We used a machine-learned model to estimate what the named method would give for every value below; these are not calculations or measurements. Some random noise has been added.

When Sc at an interstitial site at the interface of Ge (001) with an overlayer of NiSi (MnP type) (remark: an idealized interface) is treated with surrogate r2SCAN meta-GGA, the segregation energy (best interface site versus semiconductor bulk, negative values favour pile-up) is -2.3 eV.
For a single Mg atom replacing Ge located at the Ge (001)/Rh2Sn boundary (remark: an idealized interface), surrogate r2SCAN meta-GGA gives the bulk-to-interface segregation energy as about -2.17 eV.
For a system consisting of an extra vanadium atom between lattice sites placed at the GdSi (FeB type)-on-SiGe (110) interface (remark: an idealized interface), the surrogate r2SCAN meta-GGA segregation energy per dopant atom is about -3.68 eV.
Here the best-site segregation energy for the S-on-Si substitution sitting between the Mo (bcc) film and the Si (001) surface (remark: an idealized interface) is given by surrogate r2SCAN meta-GGA as -2.1 eV.
The surrogate r2SCAN meta-GGA number for the segregation energy (dopant energy at the best interface site minus that inside the semiconductor) of the C interstitial at the junction of Sc (hcp) and Ge (001) (remark: an idealized interface) is about -2.7 eV.
For the interface segregation energy (referenced to the dopant inside the semiconductor, negative if the best interface site attracts it) for Ge on a host lattice site at the plane of contact between NiGa (CsCl type) and Si (001) (remark: an idealized interface), the surrogate r2SCAN meta-GGA value is about 0.31 eV.
The short answer is that the surrogate r2SCAN meta-GGA segregation energy (minimum dopant energy over interface sites minus its energy within the semiconductor) for a substitutional Te atom at the a-Ta0.7Ga0.3O2.2/Si (001) interface (remark: an idealized interface; a learned potential made the glass) is -0.80 eV.
Result for a single vanadium interstitial at the interface that Ge (110) forms with TiNi2Ga (relaxed from COD 1522461) (remark: an idealized interface), surrogate r2SCAN meta-GGA level, interfacial dopant segregation energy: about -2.3 eV.
With surrogate r2SCAN meta-GGA, the dopant segregation energy (best interface site relative to the semiconductor interior, negative if the interface is preferred) for a single H interstitial at the interface of Si (110) with an overlayer of Y2Au (remark: an idealized interface) is -1.9 eV.
The surrogate r2SCAN meta-GGA data give the interface segregation energy (referenced to the dopant inside the semiconductor, negative if the best interface site attracts it) for B on a host lattice site where Pd2Si meets Ge (111) (remark: an idealized interface) as about -0.80 eV.
The short answer is that the surrogate r2SCAN meta-GGA segregation energy (energy change on moving the dopant from inside the semiconductor to its most stable interface site) for Al at a site normally held by Si located at the Si (001)/K boundary (remark: an idealized interface) is -1.0 eV.
Using surrogate r2SCAN meta-GGA, we find that the best-site segregation energy for substitutional Sn sitting between the Zr3Si2 film and the Ge (111) surface (remark: an idealized interface) is -0.6 eV.
For one Nb atom in an interstitial position at the interface of Si (110) with an overlayer of TaB (remark: an idealized interface), the segregation energy (best interface site versus semiconductor bulk, negative values favour pile-up) expected from surrogate r2SCAN meta-GGA is -2.0 eV.
If you need the minimum segregation energy (interface minus semiconductor interior, at the most favourable site) for the Li/Si (001) interface with Al at a site normally held by Si (remark: an idealized interface), surrogate r2SCAN meta-GGA gives about -1.3 eV.
